Machine-learning estimates, not calculations

estimated r2SCAN+rVV10 predicts that Cmcm Hf3AlN(001) on P-62m Pd2Ge(11-21) has a separation work of 3.45 J/m2.
estimated r2SCAN+rVV10 predicts that Pm-3m FeNi3(111) on C2/c SnNb2O6(100) (remark: this method failed a lab check: work of separation) has a separation work of 1.06 J/m2.
estimated r2SCAN+rVV10 gives a film of hexagonal ZrTe(10$\bar{1}$1) on cubic LiF(100) (remark: this method failed a lab check: work of separation) a separation work of 0.52 J/m2.
estimated r2SCAN+rVV10 predicts that a film of cubic Au(110) on hexagonal Ti(10$\bar{1}$1) has a separation work of 4.06 J/m2.
estimated r2SCAN+rVV10 gives a film of tetragonal HfH$_2$(101) on tetragonal ScPO$_4$(100) (remark: this method failed a lab check: work of separation) a separation work of 1.15 J/m2.
estimated r2SCAN+rVV10 gives P6222 NbSi2(10-11) on Cmcm TiSi2(021) a separation work of 3.11 J/m2.
estimated r2SCAN+rVV10 predicts that a film of orthorhombic ZrSi(010) on orthorhombic Mo$_2$C(010) has a separation work of 3.72 J/m2.
estimated r2SCAN+rVV10 gives Fddd TiGe2(111) on I4/mcm Cr5B3(112) a separation work of 4.09 J/m2.